Estimated by a model fitted to DFT

Pmmn RuB2(100) on P-3m1 Mg3Sb2(0001) | ML-r2SCAN+rVV10 (remark: this method failed a lab check: work of separation) | work of separation 1.9 J/m²
Cmcm BaPdS2(110) on I-42d CuInS2(101) | ML-r2SCAN+rVV10 | work of separation 0.6 J/m²
R-3m Bi(0001) on Pnma GeSe(100) | ML-r2SCAN+rVV10 (remark: this method failed a lab check: work of separation) | work of separation 0.4 J/m²
fcc Pt(110) covered by L12 VRh₃(110) | ML-r2SCAN+rVV10 | work of separation 6.1 J/m²